Machine-learning estimates, not calculations

Q: What does ML-HSE06 give for a Li_i interstitial beside Nb in place of one Ga atom in wurtzite GaN?
A: The energy gain upon Nb_Ga(+2) + Li_i(+1) → Nb_Ga–Li_i(+3) is -0.79 eV.